Estimated by a model fitted to DFT

Formula & Symmetry & Case & Theory & Remark & Result \\
\hline
o-HfO2 & Pca21 & single S atom replacing O directly beside a single Ni interstitial & ML-HSE06 & shallow levels aren't counted & transition level for +8/+6 relative to the VBM 0.48 eV \\
α-quartz SiO2 & - & complex of P occupying one O site and one C atom in an interstitial position at nearest-neighbour separation & ML-estimated HSE06 & shallow levels aren't counted & +2/+1 thermodynamic level (from VBM) 1.72 eV \\